According to ML-DFT (r2SCAN), La9Y2Mg2GaCo14 [R3m, #160] has a C44 of 15.5 GPa.